Estimates, from a fitted model

# ML-estimated polycrystalline bulk modulus [GPa]; ML-estimated thermal conductivity [W/(m K)]
Cr2Sn5 (P4/mbm, No. 127), 66, 7.3
Rb0.44Bi1.56O3, 54, 1.07
I6PbRb4, 10.0, 0.377
LiMnF4, 53, 2.55
H2MgO5Se (C2/c, No. 15), 47.7, 2.70
O7SeW2, 57, 2.50
AsCrTi, 143, 5.3
Ta1.83Mn1.17, 217, 17.5
F2N50, 3.73, 1.67
O13P4Rb2Ti, 45.5, 2.00
Bi2GeS4 (P21/c), 36.5, 0.78
BiCFO3, 65, 1.08
Ba2F30InNa3Sb4, 21.8, 1.23
FeMg2O6Re, 182, 4.32
O4PSi, 47.1, 6.5
Cd0.52Mg0.48O (Fm-3m, No. 225), 149, 8.2
EuCuSb2, 52, 10.0
GaPd4S8, 59, 5.6
PTe, 25.8, 2.81
Cl4S, 7.4, 1.33
YGa1.38Pd0.62, 90, 13.0
Y2CaSe4, 58, 2.04
As2Ca, 45.9, 2.04
Br2CdO6, 25.4, 1.68
CaFe2O7Sm2, 164, 3.78
AlF5Rb2, 27.7, 1.59
Cd2Zr, 88, 20.7
Sm1.9Bi0.1Ir2O7, 198, 3.23
V5P3, 191, 8.5
Ca5P3O12.4F0.6H0.025 (P6_3/m, No. 176), 95, 2.14
Cu2Ni3, 168, 113
Hg2HoRb4Se6Tl, 23.1, 0.338